Estimates, from a fitted model

Columns: ML-estimated energy gap [eV]; ML-estimated total thermal conductivity [W/(cm K)]; ML-estimated volume modulus [GPa]
Pb₀.₄Ca₀.₁₂Ba₀.₁₈Sr₀.₃MoO₄ | 3.5 0.017 68
CsMg₀.₀₈W₁.₉₂O₆ | 3.2 0.020 89
Ge₀.₅Si₀.₅O₂ | 6.8 0.08 45.4
NaAu(BrO3)4 | 2.8 0.014 22.0
Ce6MgSn2Te14 | 0.74 0.0058 42.0
Sm₂.₈₅Nd₀.₁₅Te₄ | 0.71 0.009 56
chromium sulfide chloride | 1.6 0.065 20.0
Ge₂CN₄ | 3.9 0.09 69
Cs2SnBr2Cl4 | 3.8 0.0062 10.5
Rb₁.₅Cs₀.₅Zn₃O₄ | 3.3 0.018 70
LiGa₀.₉₅In₀.₀₅S₂ | 3.9 0.067 49.2
Mg₂CaP₂ | 2.1 0.067 58
STaN₂ | 1.4 0.12 100
Zn₁.₀₀₂S₀.₀₇₇₆Se₀.₈₉₂₄Sb₀.₀₂₈ | 2.5 0.055 65
Zn₄MgSr₂TeS₁₀ | 2.6 0.009 48.5
Co₂.₉₅Cd₀.₀₅BP₃O₁₂ | 4.3 0.031 96
AgGaO₁.₆Se₀.₄ | 1.9 0.012 88
NaI₀.₆N₀.₄O₂ | 3.1 0.011 25.5
Hg₃Bi₂S₂F₈ | 3.5 0.0063 40.1
In₆Sr₅Se₁₄ | 2.2 0.009 37.2
LiTb5S8 | 2.4 0.013 77
KGeSb | 0.67 0.020 29.4
In₃NaTe₅ | 1.4 0.008 19.9
Ba₄Ge₃S₈.₉₆Se₀.₀₄Cl₂ | 2.9 0.008 32.0